Output of a DFT surrogate for real and hypothetical materials (not calculations):

With ML-r2SCAN+rVV10 with HSE06 band edges, we obtain for P-3m1 Sb2Te(0001) on R-3 MgTiO3(0001) (remark: this method failed a lab check) a φBn of 2.82 eV.
Calculations on a hexagonal lanthanum(0001) contact to lithium hydroxide (001) with ML-r2SCAN+rVV10 with HSE06 band edges (remark: this method failed a lab check) yield a φBn of 0.95 eV.
Calculations on a Ti3AlC(110) contact to gallium phosphide (110) with ML-r2SCAN+rVV10 with HSE06 band edges (remark: this method failed a lab check) yield a φBn of 1.26 eV.
With ML-r2SCAN+rVV10 with HSE06 band edges, we obtain for a tetrapalladium sulfide (110) contact to cubic zinc sulfide (110) (remark: this method failed a lab check) a φBn of 1.71 eV.
Calculations on P63/mmc Er(0001) on Fddd BaAu2P4(111) with ML-r2SCAN+rVV10 with HSE06 band edges (remark: this method failed a lab check; 4f levels left out) yield a φBn of 0.22 eV.
With ML-r2SCAN+rVV10 with HSE06 band edges, we obtain for Pm-3m YPt3(110) on P42/nmc ZrO2(001) (remark: this method failed a lab check) a φBn of 1.49 eV.
With ML-r2SCAN+rVV10 with HSE06 band edges, we obtain for a Co2AlSi2(11-20) contact to tetragonal barium titanate (100) (remark: this method failed a lab check) a φBn of 0.19 eV.
With ML-r2SCAN+rVV10 with HSE06 band edges, we obtain for a hafnium(10-11) contact to Sr2ZnN2(001) (remark: this method failed a lab check) a φBn of 0.39 eV.
With ML-r2SCAN+rVV10 with HSE06 band edges, we obtain for a MgAu(110) contact to BaAgP(10-10) (remark: this method failed a lab check) a φBn of 0.65 eV.
Calculations on a calcium(111) contact to yttrium fluoride (010) with ML-r2SCAN+rVV10 with HSE06 band edges (remark: this method failed a lab check) yield a φBn of 2.18 eV.
Calculations on a hafnium digermanide (010) contact to beryllium oxide (11-20) with ML-r2SCAN+rVV10 with HSE06 band edges (remark: this method failed a lab check) yield a φBn of 4.40 eV.
With ML-r2SCAN+rVV10 with HSE06 band edges, we obtain for a titanium ditelluride (0001) contact to antimony selenide (100) (remark: this method failed a lab check) a φBn of 0.75 eV.